# Properties predicted by machine learning for possibly hypothetical materials

SiO<sub>2</sub>/HfO<sub>2</sub> (amorphous, oxide dipole layer with Po/Mo = 75/25) by ML-DFT (r2SCAN) (remark: a learned potential made the glass; this method failed a lab check; the HfO2 is largely crystalline) => shift in threshold voltage -0.862 V
amorphous SiO<sub>2</sub>/HfO<sub>2</sub> gate stack with 3.6×10¹⁴ cations/cm² in its 50% Sc–50% La oxide dipole layer by ML-DFT (r2SCAN) (remark: a learned potential made the glass; this method failed a lab check; the HfO2 is largely crystalline) => shift in threshold voltage -0.414 V
amorphous SiO<sub>2</sub>/HfO<sub>2</sub> with a dipole layer of Al oxide by ML-DFT (r2SCAN) (remark: a learned potential made the glass; this method failed a lab check; the HfO2 is largely crystalline) => shift in threshold voltage 0.200 V
amorphous SiO2/HfO2 with an oxide layer of 75% Dy and 25% Ce by ML-DFT (r2SCAN) (remark: a learned potential made the glass; this method failed a lab check; the HfO2 is largely crystalline) => shift in threshold voltage -0.437 V
amorphous SiO<sub>2</sub>/HfO<sub>2</sub> gate stack with 10.9×10¹⁴ cations/cm² in its 50% Sr–50% W oxide dipole layer by ML-DFT (r2SCAN) (remark: a learned potential made the glass; this method failed a lab check; the HfO2 is largely crystalline) => shift in threshold voltage -0.662 V
SiO<sub>2</sub>/HfO<sub>2</sub> (amorphous, oxide dipole layer with Ag/Ti = 50/50) by ML-DFT (r2SCAN) (remark: a learned potential made the glass; this method failed a lab check; the HfO2 is largely crystalline) => shift in threshold voltage -0.639 V
SiO<sub>2</sub>/HfO<sub>2</sub> (amorphous, oxide dipole layer with Y/Tc = 75/25) by ML-DFT (r2SCAN) (remark: a learned potential made the glass; this method failed a lab check; the HfO2 is largely crystalline) => shift in threshold voltage -0.362 V
SiO<sub>2</sub>/HfO<sub>2</sub> (amorphous, oxide dipole layer with Ga/Sc = 75/25) by ML-DFT (r2SCAN) (remark: a learned potential made the glass; this method failed a lab check; the HfO2 is largely crystalline) => shift in threshold voltage 0.048 V
amorphous SiO2/HfO2 with an oxide layer of 50% In and 50% Ho by ML-DFT (r2SCAN) (remark: a learned potential made the glass; this method failed a lab check; the HfO2 is largely crystalline) => shift in threshold voltage -0.222 V
SiO<sub>2</sub>/HfO<sub>2</sub> (amorphous, oxide dipole layer with Ge/Ac = 75/25) by ML-DFT (r2SCAN) (remark: a learned potential made the glass; this method failed a lab check; the HfO2 is largely crystalline) => shift in threshold voltage -0.255 V
SiO<sub>2</sub>/HfO<sub>2</sub> (amorphous, oxide dipole layer with Ga/Ce = 75/25) by ML-DFT (r2SCAN) (remark: a learned potential made the glass; this method failed a lab check; the HfO2 is largely crystalline) => shift in threshold voltage -0.109 V
amorphous SiO2/HfO2 with an oxide layer of 75% Nb and 25% Zr by ML-DFT (r2SCAN) (remark: a learned potential made the glass; this method failed a lab check; the HfO2 is largely crystalline) => shift in threshold voltage -0.163 V
SiO<sub>2</sub>/HfO<sub>2</sub> (amorphous, oxide dipole layer with Te/Ca = 75/25) by ML-DFT (r2SCAN) (remark: a learned potential made the glass; this method failed a lab check; the HfO2 is largely crystalline) => shift in threshold voltage -0.814 V
SiO<sub>2</sub>/HfO<sub>2</sub> (amorphous, dipole layer: Ag oxide, cation dose: 10.9×10¹⁴/cm²) by ML-DFT (r2SCAN) (remark: a learned potential made the glass; this method failed a lab check; the HfO2 is largely crystalline) => shift in threshold voltage -0.945 V
SiO<sub>2</sub>/HfO<sub>2</sub> (amorphous, oxide dipole layer with Gd/Yb = 50/50) by ML-DFT (r2SCAN) (remark: a learned potential made the glass; this method failed a lab check; the HfO2 is largely crystalline) => shift in threshold voltage -0.374 V
SiO<sub>2</sub>/HfO<sub>2</sub> (amorphous, dipole layer: Hg oxide, cation dose: 3.6×10¹⁴/cm²) by ML-DFT (r2SCAN) (remark: a learned potential made the glass; this method failed a lab check; the HfO2 is largely crystalline) => shift in threshold voltage -0.661 V
amorphous SiO2/HfO2 with an oxide layer of 75% Ra and 25% Pa by ML-DFT (r2SCAN) (remark: a learned potential made the glass; this method failed a lab check; the HfO2 is largely crystalline) => shift in threshold voltage -0.843 V
SiO<sub>2</sub>/HfO<sub>2</sub> (amorphous, oxide dipole layer with Ti/Y = 50/50) by ML-DFT (r2SCAN) (remark: a learned potential made the glass; this method failed a lab check; the HfO2 is largely crystalline) => shift in threshold voltage -0.182 V
amorphous SiO2/HfO2 with an oxide layer of 50% Ce and 50% Ta by ML-DFT (r2SCAN) (remark: a learned potential made the glass; this method failed a lab check; the HfO2 is largely crystalline) => shift in threshold voltage -0.438 V
SiO<sub>2</sub>/HfO<sub>2</sub> (amorphous, oxide dipole layer with Ac/Po = 75/25) by ML-DFT (r2SCAN) (remark: a learned potential made the glass; this method failed a lab check; the HfO2 is largely crystalline) => shift in threshold voltage -0.877 V
SiO<sub>2</sub>/HfO<sub>2</sub> (amorphous, oxide dipole layer with In/Ba = 75/25) by ML-DFT (r2SCAN) (remark: a learned potential made the glass; this method failed a lab check; the HfO2 is largely crystalline) => shift in threshold voltage -0.603 V
SiO<sub>2</sub>/HfO<sub>2</sub> (amorphous, oxide dipole layer with Ga/P = 50/50) by ML-DFT (r2SCAN) (remark: a learned potential made the glass; this method failed a lab check; the HfO2 is largely crystalline) => shift in threshold voltage -0.155 V
amorphous SiO2/HfO2 with an oxide layer of 75% Al and 25% La by ML-DFT (r2SCAN) (remark: a learned potential made the glass; this method failed a lab check; the HfO2 is largely crystalline) => shift in threshold voltage -0.162 V
amorphous SiO2/HfO2 with an oxide layer of 50% Li and 50% La by ML-DFT (r2SCAN) (remark: a learned potential made the glass; this method failed a lab check; the HfO2 is largely crystalline) => shift in threshold voltage -0.775 V